Estimates, from a fitted model

For each compound: ML-estimated formation energy [eV per atom]; ML-estimated volume per atom [Å³]; ML-estimated incompressibility [gigapascals]
Cl2HIn = -0.77 24.1 12.0
CsEuH3 = -0.52 21.6 16.5
GeC2S = 0.13 16.26 35.0
Cl10Cs2Hg2NaPr = -1.8 30.3 19.5
Cd2O8Se3 (space group C2/c, #15) = -1.1 14.84 42.6
H2O5Rb2S = -1.8 15.04 25.0
Cr3Pr = 0.13 17.01 90
Br2CuH4O2 = -0.9 13.76 19.1
K12MoW3O18 = -2.2 18.10 34.1
Hg3N3Y = -0.09 16.47 95
CuSn4 = -0.04 23.6 62
TiGeO4 = -2.6 10.06 215
MnV5 = -0.09 13.43 167
AlSi = 0.00 18.38 83
GeIr2Pr2 = -0.78 21.5 114
Si4Ir15 = -0.33 13.88 323
GaH3 = 0.17 13.24 8.8
Rh4S3 = -0.44 15.22 163
Li3WN3 = -0.76 11.48 63
Co0.41Rh2.59O4 (space group Fd-3m, #227) = -1.0 11.00 210
Br5Ti = -1.1 34.8 7.3
CdGa2I2O9 = -1.2 14.82 46.2
Br2Ni5O4 = -1.1 13.81 65
Cd2O4Zr = -2.4 12.75 153
Ti3.63Si0.37 = -0.25 16.94 113
F7NaZn3 = -2.7 11.87 71
Rb3TbSe3 = -1.7 36.4 21.6
Al0.8835Ga0.0465B2 = -0.11 8.68 170
Mn2O4S = -1.8 12.95 73
K4SnO3 = -1.5 22.5 26.8
Cs2RbDyCl6 = -2.5 36.2 16.9
BKO3Sr = -2.8 14.72 60